These calculated values have been blurred a little, so none is exact

- wurtzite AlN (P63mc), Zn on the Al sublattice paired with a single O atom replacing N at nearest-neighbour distance: approximate HSE06 binding energy (positive if they attract) (O_N(+1) + Zn_Al(-1) → O_N–Zn_Al(0)) 1.16 eV
- InGaAs2 (P-4m2), W on interstitial sites [+2], ordered zinc-blende, unpaired electrons: 2: approximate r2SCAN (remark: The search reached its limit of time before it had tried every likely hop, so a lower path is likelier than usual; If the spin changes on the way, to 4 unpaired electrons, the barrier in HSE06 could be as low as 0.90 eV) rate-limiting migration barrier (within the (0 0 1) plane) 1.02 eV
- HfO2 (Pca21), substitutional C on the O sublattice: approximate HSE06 (remark: the host may rearrange around C_O(+4)) transition level above valence band (+4/+3) 2.98 eV
- 3C-SiC (F-43m), P on the Si site beside N at a C site: approximate HSE06 binding energy in the neutral charge state -0.16 eV